Estimates for ideal, clean interfaces

With ML-r2SCAN+rVV10, we obtain for a ferroelectric orthorhombic HfO$_2$(100)/NaHF$_2$(01-12) junction a work per unit area to separate the interface into two free surfaces of 0.94 J/m².
Calculations on a hexagonal MoTe$_2$(0001)/AgI(111)B junction with ML-r2SCAN+rVV10 yield a work per unit area to separate the interface into two free surfaces of 0.24 J/m².
Calculations on a MgCN$_2$(01-12)/SrTe(100) junction with ML-r2SCAN+rVV10 yield a work per unit area to separate the interface into two free surfaces of 0.34 J/m².
With ML-r2SCAN+rVV10, we obtain for a PdCoO$_2$(0001)/Ti$_2$C(111) junction a work per unit area to separate the interface into two free surfaces of 6.69 J/m².
With ML-r2SCAN+rVV10, we obtain for TiN(001) deposited on Bi$_2$O$_3$(010) (remark: this method failed a lab check: a work of adhesion's change between two substrates) a reversible work per unit area to separate the interface into two free surfaces of 0.85 J/m².
Calculations on a V$_3$B$_2$(100)/YbIn(100) junction with ML-r2SCAN+rVV10 yield a work per unit area to separate the interface into two free surfaces of 3.27 J/m².
With ML-r2SCAN+rVV10, we obtain for a KBr(110)/Sr$_2$Ta$_2$O$_7$(010) junction a work per unit area to separate the interface into two free surfaces of 0.48 J/m².
With ML-r2SCAN+rVV10, we obtain for a WSi$_2$(001)/Ba$_2$HfS$_4$(001) junction (remark: this method failed a lab check: work of separation) a work per unit area to separate the interface into two free surfaces of 0.88 J/m².
Calculations on an AlB$_2$(10-12)/AuI(001) junction with ML-r2SCAN+rVV10 (remark: this method failed a lab check: work of separation) yield a work per unit area to separate the interface into two free surfaces of 0.41 J/m².
Calculations on a HfRu(110)/Ru$_2$B$_3$(10-11) junction with ML-r2SCAN+rVV10 yield a work per unit area to separate the interface into two free surfaces of 4.84 J/m².
Calculations on a WSi$_2$(101)/TaN(10-10) (P-6m2) junction with ML-r2SCAN+rVV10 yield a work per unit area to separate the interface into two free surfaces of 2.14 J/m².
Calculations on a MgAl$_2$O$_4$(100)/Cu$_3$TaS$_4$(100) junction with ML-r2SCAN+rVV10 yield a work per unit area to separate the interface into two free surfaces of 1.01 J/m².